Surrogate-model predictions

Crystal	Case	Functional	Remark	Transition level above valence band (+1/0) [eV]
θ-Al2O3	interstitial Co next to interstitial Cu	surrogate HSE06	shallow levels aren't counted	5.23